Calculated results with some random noise added

[approximate HSE] monoclinic HfO2 in P21/c, S on O's site next to interstitial N (remark: S_O–N_i(+6) may not be converged; S_O–N_i can rearrange into a lower defect; N_i can rearrange into a lower defect; a level of S_O–N_i may be missing): pairing energy (S_O^{4+} + N_i^{2+} → (S_O-N_i)^{6+}, energy released on pairing) = -0.79 eV